Estimates for ideal, clean interfaces

Compound	Functional	Remark	Work of interfacial separation [J m-2]
TiIr3(110) [Pm-3m] grown on BiFeO3(11-20) [R3c]	ML-predicted r2SCAN+rVV10	this method failed a lab check: work of separation	3.31